Machine-learning estimates, not calculations

crystal; theory; remark; work of separation [J/m²]
SrGa4(103)/SrAg5(10-10) interface; ML-estimated r2SCAN+rVV10; -; 1.46
InF3(11-20)/CrCl3(0001) interface; ML-estimated r2SCAN+rVV10; -; 0.23
P4/mmm FePt(001) on P4/mmm SrNb4O6(001); ML-estimated r2SCAN+rVV10; -; 1.72
CoAl(110) bonded to RhSi(001) (FeSi structure); ML-estimated r2SCAN+rVV10; this method has passed no lab check, and failed one on pairs that react; 3.45